ML-r²SCAN gives a (103) slab of RuRa2O4 in I4/mmm, no. 139 a mean in-plane tensile surface stress of 0.31 N/m.